BaAsF7 (space group Cmce) was studied in ML-r²SCAN, where its total infrared intensity equals 2028 km/mol.
Na3Ag3VCl8 (space group R-3m) was studied in ML-r2SCAN+U+rVV10, where its energy separation to the next conduction band of the same spin equals 0.89 eV.